Machine-learning estimates for known or invented materials (not first-principles results).

Formula; Space group; Case; Theory; Result
MgRhIn₄; I422, #97; -; ML-r2SCAN; Young's modulus 62 GPa
ordered Mg₀.₅Cd₀.₅S; I4̄2d, #122; -; ML-r2SCAN+rVV10 and r2SCAN; hole polaron mass 1.6 m_e
CeFe₃Ni₃As₁₉; Pm, #6; -; ML-r2SCAN; interband ε2 (1 eV) 15
SrLaGa₃O₇; Cmm2, #35; absolute temperature 300 K; ML-r2SCAN; tunnelling percent of conductivity 39
Ca₂NbN₃; Imm2, #44; -; ML-r2SCAN; density 3.7 g/cm³
Si₃RuSe₆; R3̄, #148; -; ML-r2SCAN; cohesive energy 4.0 eV/atom
Sr₈Hg₈SeO₁₅; P1, #1; -; ML-r2SCAN; Young's modulus 44 GPa
YPdPt₂Si₂; P3̄m1, #164; -; ML-r2SCAN; mean interband ε2 from 800 to 2500 nm 29
NH₄VI₃; P6₃, #173; -; ML-r2SCAN+U+rVV10; hole density of states mass 8 m_e
Ag2Ga3Ge5; P-42m; -; ML-r2SCAN; states at Fermi level 0.24 per eV per atom
YCuThTe₄; P2/m, #10; -; ML-r2SCAN; cohesive energy 4.5 eV/atom
MgZrCrIn; F4̄3m, #216; -; ML-r2SCAN; cohesive energy 3.4 eV/atom
LiSc₃Ti₂O₉; P1̄, #2; -; ML-r2SCAN + SOC; valence spin splitting coefficient α 0.000 eV Å
Ga2SnBr2O10; Cmcm; -; ML-r2SCAN + SOC; conduction spin splitting 0 meV
YAuSnSeO₂; C2/c, #15; -; ML-r2SCAN + SOC; valence spin splitting coefficient α 0.000 eV Å
Ba₂O₃(100); P2₁/c, #14; -; ML-r2SCAN; predicted gap at face 2.7 eV